Crystal  Theory  Remark  Formation energy per atom (E_form) [eV/atom]
amorphous 63SiO₂·28.1Al₂O₃·8.9Nb₂O₅  ML-r²SCAN+rVV10  a learned potential made the glass  -3.0
a-Ga₂₀P₉Te₆₇S₄  ML-r²SCAN+rVV10  a learned potential made the glass  -0.1
amorphous 68.3ZrO₂·22Ta₂O₅·9.8HfO₂  ML-r²SCAN+rVV10  a learned potential made the glass  -3.4
amorphous 37GeO₂·34HfO₂·29TiO₂  ML-r²SCAN+rVV10  a learned potential made the glass  -2.8
amorphous N64Lu21Ta8Zr7 oxide  ML-r²SCAN+rVV10  a learned potential made the glass  -2.1
a-La₀.₆₉Ti₀.₃₁O₀.₆₆₂N₀.₆₆₂  ML-r²SCAN+rVV10  a learned potential made the glass  -2.6
amorphous 36.1Al₂O₃·42.2SrO·21.8HfO₂  ML-r²SCAN+rVV10  a learned potential made the glass  -3.4
amorphous As56Sn15Te29  ML-r²SCAN+rVV10  a learned potential made the glass  0.1